1. NaCH2ON5·2H2O (C2/c, No. 15): ML-HSE06 hybrid DFT predicted band gap 4.98 eV
2. La2Ho4Th2TeRh (R3): ML-HSE06 hybrid DFT (remark: 4f levels left out) predicted band gap 0.00 eV